Calculated results with some random noise added

[approximate hybrid DFT (HSE06)] monoclinic HfO2 in P21/c, In on Hf's site next to Lu on Hf's site (remark: the host may rearrange around In_Hf–Lu_Hf(0)): pairing energy (In_Hf (q = 0) + Lu_Hf (q = 0) → (In_Hf-Lu_Hf) (q = 0), positive if bound) = 1.32 eV